Estimates, from a fitted model

# ML-estimated compression modulus [GPa]; ML-estimated volume per atom [Å³]; ML-estimated formation enthalpy [eV per atom]; ML-estimated coefficient of thermal conductivity [W/(cm K)]
SrZn(SiO₃)₂ is 100, 11.88, -3.02, 0.029
La₀.₉₈Ce₀.₀₂Ru₂P₂ is 110, 17.47, -1.08, 0.10
Eu0.95Ce0.05Ir2Si2 is 130, 17.04, -1.01, 0.16
Cd2Ir2O7 is 200, 11.78, -1.05, 0.046
potassium calcium fluoride (KCaF₃) is 50, 16.75, -3.74, 0.044
YbCo₂Ge₂ is 120, 15.80, -0.55, 0.25
TlH is 19, 19.06, 0.23, 0.20
Pb₅Se₂S₃O₁₈ is 51, 14.59, -1.40, 0.010
OsRh₄ is 290, 13.72, 0.02, 1.1
YCu₂Ga₂ is 100, 17.02, -0.47, 0.40
TaMn is 200, 14.25, -0.17, 0.48
TaP4Co2 is 180, 13.67, -0.62, 0.09
Al₂Zn₃Si₃O₁₂ is 180, 9.52, -2.88, 0.039
I4/mmm Mg₀.₉₄Sn₀.₀₆ is 37, 23.0, -0.05, 0.59
Li₂Eu₄Ni₂As₄O₉ is 80, 14.74, -2.13, 0.022
Ba₂MnO₄ is 90, 15.75, -2.68, 0.017
Y₂BeSe₄ is 61, 24.7, -1.78, 0.020
Hf₀.₁₅Ti₀.₈₅ is 100, 18.30, -0.03, 0.17
BaCu7O12 is 130, 10.77, -0.90, 0.065
Al₆Ge is 78, 17.00, -0.02, 0.9
TiSO4 is 34, 12.68, -2.23, 0.026
SmGaS₃ is 72, 21.5, -1.66, 0.013
ReOsBeFe is 300, 11.90, -0.14, 0.22
Ba₀.₉₂Ni₄Sb₂.₇₇Sn₉.₂₃ is 80, 22.7, -0.32, 0.17
Pm-3m LaIr is 100, 23.1, -0.62, 0.25
RbHo(SiO3)2 is 66, 14.85, -3.28, 0.022
I₃NdO₉ is 47, 15.62, -1.07, 0.011
Sn₇Ru₂.₈₂Ni₀.₁₈ is 120, 20.3, -0.21, 0.067
CsInSO is 34, 26.1, -1.47, 0.014
Si3S4 is 21, 22.8, -0.65, 0.040
Mg₀.₅₇Mn₀.₄₃SiN₂ is 180, 10.92, -1.25, 0.11
V₀.₉₇Sb₁.₉As₀.₁ is 90, 20.1, -0.18, 0.033